| crystal | space group | theory | remark | result |
|---|---|---|---|---|
| In0.25Al0.0625Ga0.6875As/In0.25Al0.25Ga0.5As0.6875Sb0.3125 on InP(110) | - | ML-HSE06 with spin–orbit coupling | this method failed a lab check | electron barrier from the first layer into the second 0.46 eV |
| Mo3Cs2O10 | C2/c, No. 15 | ML-r2SCANh | - | static permittivity 7.5 |